These calculated values have been blurred a little, so none is exact

[approximate HSE06] 4H-SiC, V_Si-F_i complex (remark: v_Si–F_i can rearrange into a lower defect): 0/-1 charge-state transition energy above the VBM = 1.44 eV
[approximate HSE06] cubic CdTe, Ag_Cd-As_Te complex: thermodynamic charge transition level (-1/-2) from the valence band = 1.13 eV
[approximate HSE06] zinc-blende SiGe, nearest-neighbour pair of Ga at a site normally held by Si and a single Ga atom replacing Si, an ordered alloy: position of the 0/-1 level above the VBM = 0.12 eV
[approximate HSE06] hexagonal La2O3, La monovacancy immediately neighbouring one Zr atom in place of a host La atom (remark: the host may rearrange around Zr_La–v_La(-4); Zr_La–v_La(-4) may not be converged): ε(-3/-4) referenced to the valence band edge = 5.05 eV